Output of a DFT surrogate for possibly hypothetical materials:

Calculations on YSc12Ti2SnBi2Te6 (#146) with ML-r2SCAN+rVV10 yield a single-crystal elastic constant C11 of 122 GPa. With ML-DFT-r2SCAN, we obtain for SrAu2Rh2Ga2 (#166) a single-crystal elastic constant C11 of 181 GPa. Calculations on LaAu5Ge2 (#71) with ML-DFT-r2SCAN yield a single-crystal elastic constant C11 of 138 GPa. Calculations on Y2RhIr4Ge3 (#8) with ML-DFT-r2SCAN yield a single-crystal elastic constant C11 of 248 GPa. With ML-r2SCAN+rVV10, we obtain for RbErTe2 (#166) a single-crystal elastic constant C11 of 61 GPa. Calculations on CaAl2GeO6 (#5) with ML-DFT-r2SCAN yield a single-crystal elastic constant C11 of 246 GPa. Calculations on Cs8Fe6Ag9Au9 (#123) with ML-DFT-r2SCAN yield a single-crystal elastic constant C11 of 51 GPa. Calculations on Mn2Ru (#227) with ML-DFT-r2SCAN yield a single-crystal elastic constant C11 of 241 GPa. With ML-DFT-r2SCAN, we obtain for SrZn2Ga2Au6 (#1) a single-crystal elastic constant C11 of 111 GPa. With ML-DFT-r2SCAN, we obtain for Cr2GeSe4 (#227) a single-crystal elastic constant C11 of 75 GPa. Calculations on LuBi(AsO4)2 (I-4m2) with ML-DFT-r2SCAN yield a single-crystal elastic constant C11 of 241 GPa. With ML-r2SCAN+rVV10, we obtain for MoPb3W3Se6S6 (#156) a single-crystal elastic constant C11 of 140 GPa. Calculations on NaAc3Pt8 (R3m) with ML-DFT-r2SCAN yield a single-crystal elastic constant C11 of 210 GPa. With ML-DFT-r2SCAN, we obtain for Rb2HPO3 (#62) a single-crystal elastic constant C11 of 42 GPa. With ML-DFT-r2SCAN, we obtain for MnNiRhSn (#120) a single-crystal elastic constant C11 of 214 GPa. Calculations on K2Na(CO3)(HCO3)·2H2O (Pnma) with ML-r2SCAN+rVV10 yield a single-crystal elastic constant C11 of 45 GPa.